Learned estimates of DFT results for known or invented materials (not calculations)

## Li2Mn4Fe6Co5Cu3Se5 (space group Fddd)
ML-r²SCAN results
ε″ (interband, 3 eV): 13.5

## Sr2MgAu (space group Amm2)
ML-r²SCAN results
universal anisotropy index A^U: 0.73

## RbSmTe2 (space group R-3m)
ML-r2SCAN+rVV10 shifted to the HSE06 gap results
589 nm refractive index: 2.77

## Cs4Sb4PdPt (space group P21)
ML-HSE06 results
estimated spin-orbit-corrected direct band-gap energy: 1.18 eV

## Sc2Pt6B (space group R-3m)
ML-r²SCAN results
elastic stiffness constant C13: 153 GPa

## NaCaVO4 (space group Cmcm)
ML-r²SCAN results
Debye temperature ΘD based on the mean phonon frequency ⟨ω⟩: 681 K

## BaPdO3 (space group P63mc)
ML-HSE06 results
estimated energy gap including spin-orbit interaction: 3.32 eV

## Li4UO5 (space group P-1)
ML-r²SCAN results
sum of IR intensities: 7050 km/mol

## Ni3AlAs (space group Pbcm)
ML-r²SCAN results
ratio of absorption cross-section to particle volume for a small sphere suspended in water at wavelengths of 400 to 700 nm: 18.7 μm²/μm³

## YRh3B2 (space group P6/mmm)
ML-r²SCAN results
imaginary permittivity ε″ at 633 nm: 17.0

## Ba4PuTi2PoO12 (space group P4mm)
ML-r²SCAN results
net magnetic moment μ: 0.001 μB per atom

## CrAgSn4 (space group P4/mcc)
ML-r²SCAN results
largest intraband plasma frequency: 4.12 eV

## Pd9Ni2Zn (space group P-3m1)
ML-r²SCAN results
K: 179 GPa

## V2W4O17 (space group P1), at 300 kelvin
ML-r²SCAN results
lattice thermal diffusivity: 1.33 mm²/s

## K2Na4Mg3S6O24 (space group I222), at 300 kelvin
ML-r2SCAN+U results
phonon thermal conductivity for a grain size of 100 nm: 1.10 W/m-K

## W5Re2C7 (space group P-6m2)
ML-r²SCAN results
ρλ figure of merit along the worst transport axis: 30.3 ×10⁻¹⁶ Ω m²